Predictions of a model fitted to DFT for possibly hypothetical materials (not first-principles results):

PrRhC$_{2}$ in Cc by ML-r2SCAN => reflectivity (550 nm) 44.9 %
YAgMgSn in Pmmm by ML-r2SCAN => Im ε$_{inter}$ at ħω = 3 eV 12.1